Surrogate-model predictions

At the ML-estimated r2SCAN+rVV10 level, RbHoSe2 (10-14) on top of BeO (10-10) shows a work of separation (WoS) of 0.73 J/m2.
According to ML-estimated r2SCAN+rVV10, Mo2N (001) on top of BaAg5 (10-10) has a work of separation (WoS) of 1.91 J/m2.
According to ML-estimated r2SCAN+rVV10, Pm-3m MgAg(100) on Imma Ca3GeO(121) (remark: this method failed a lab check: work of separation) has a work of separation (WoS) of 1.36 J/m2.
According to ML-estimated r2SCAN+rVV10, Fm-3m ThN(100) on I41md TaP(001) has a work of separation (WoS) of 2.84 J/m2.